Co2 N4 Sr5 (space group P4/ncc, tetragonal), at 300 K by ML-DFT-r2SCAN => monoisotopic lattice thermal conductivity 2.64 W m-1 K-1